Machine-learning estimates, not calculations

surrogate hybrid DFT (HSE06) predicts that a copper interstitial defect next to a vanadium interstitial defect in alpha-alumina in No. 167 has a complex binding energy (neutral defects, energy released on pairing) of 2.15 eV. ML-predicted HSE06 gives B on Hf's site next to Sr on Hf's site in HfZrO4 in Pc (an ordered alloy) an association energy for B_Hf(-1) + Sr_Hf(-2) → B_Hf–Sr_Hf(-3) of 0.52 eV. estimated HSE06 predicts that Na on the Ge sublattice as a nearest neighbour of the Mg_Ge substitutional defect in rutile GeO2 has a complex binding energy with E_F at the conduction band's bottom of -2.2 eV. surrogate HSE06 gives the first-neighbour pair formed by an interstitial N atom and an interstitial F atom in bixbyite In2O3 a binding energy (Fermi level at the conduction band's bottom) of 0.04 eV. surrogate HSE06 predicts that the C_As-H_i complex in zinc-blende GaAs in F-43m has a neutral binding energy of 2.71 eV. estimated HSE06 gives Be on Ga's site next to La on Ga's site in wurtzite GaN an energy gain upon Be_Ga(-1) + La_Ga(0) → Be_Ga–La_Ga(-1) of 0.36 eV. ML-predicted HSE06 predicts that an interstitial F atom and a single Cu interstitial side by side in wurtzite BeO has a binding energy (Fermi level at the conduction band's bottom) of 0.01 eV. surrogate HSE06 gives Al on Zn's site next to Fe on Zn's site in wurtzite ZnO in P63mc a binding energy for Al_Zn(+1) + Fe_Zn(+1) → Al_Zn–Fe_Zn(+2) of -0.45 eV. estimated HSE06 predicts that the nearest-neighbour configuration of Ga occupying one C site and an extra Fe atom between lattice sites in 4H-SiC has a defect-pair binding energy for Ga_C(-1) + Fe_i(+1) → Ga_C–Fe_i(0) of 0.95 eV. estimated HSE06 gives Ta at a site normally held by Zn as a nearest neighbour of a vacancy on the In sublattice in InGaZnO4 in P2/m (an ordered alloy) a binding energy with pair and constituents neutral of 6.99 eV. ML-predicted HSE06 gives Sb on Ge's site next to interstitial Cr in germanium a fixed-charge binding energy for Sb_Ge(+1) + Cr_i(0) → Sb_Ge–Cr_i(+1) of 0.15 eV. ML-estimated HSE06 gives N at a site normally held by O with one Li atom in an interstitial position as its nearest neighbour in polar orthorhombic HfO2 a pair binding energy (N_O(+3) + Li_i(+1) → N_O–Li_i(+4)) of -0.3 eV. ML-estimated HSE06 gives Mg replacing a Ti atom next to an extra, interstitial C atom in anatase TiO2 a complex binding energy, Mg_Ti(0) + C_i(+4) → Mg_Ti–C_i(+4) of 0.78 eV. ML-HSE06 predicts that the Ca_Ga-V_Ga complex in β-Ga2O3 has a binding energy (positive if they attract) (Ca_Ga(-1) + v_Ga(-1) → Ca_Ga–v_Ga(-2)) of 0.02 eV. ML-estimated HSE06 predicts that a vacancy of N next to interstitial Be in wurtzite AlN in P63mc has a binding energy (positive if they attract) (v_N(-2) + Be_i(0) → v_N–Be_i(-2)) of 2.19 eV. ML-predicted HSE06 gives Na on Si's site next to interstitial Fe in α-quartz SiO2 a pair binding energy (Na_Si(-1) + Fe_i(+1) → Na_Si–Fe_i(0)) of 3.57 eV. surrogate HSE06 predicts that In on C's site next to O on C's site in diamond has a stabilization energy of the pair in In_C(-1) + O_C(-1) → In_C–O_C(-2) of 3.55 eV. estimated HSE06 predicts that W at a site normally held by Ga as a nearest neighbour of substitutional Be on the Ga site in zinc-blende GaSb in F-43m has a pair binding energy for a Fermi level at mid-gap of 0.22 eV. ML-predicted HSE06 gives Si substituting for Zr paired with a Ni interstitial in monoclinic ZrO2 a binding energy of the +2 complex of 1.13 eV. surrogate HSE06 predicts that interstitial Si immediately neighbouring the V_Ge defect in SiGe, ordered as zinc blende (the real alloy is random) has a charge-neutral pair binding energy of 4.07 eV. surrogate HSE06 predicts that a vacancy on the Mo sublattice next to the B-on-Mo substitution in molybdenite (MoS2) in P63/mmc has an energy gain upon B_Mo(0) + v_Mo(0) → B_Mo–v_Mo(0) of 1.61 eV. ML-estimated HSE06 predicts that Br on O's site next to a vacancy of La in rhombohedral LaAlO3 has a binding energy (positive if they attract) (Br_O(+1) + v_La(-3) → Br_O–v_La(-2)) of 1.44 eV. ML-estimated HSE06 gives substitutional F on the N sublattice next to S at a N site in bulk hexagonal BN an energy released by the reaction F_N(+2) + S_N(+1) → F_N–S_N(+3) of -1.71 eV. ML-predicted HSE06 predicts that a complex of As in place of one Si atom and Y on the Si site in β-Si3N4 has a binding energy at E_F = the conduction band's bottom of -0.97 eV.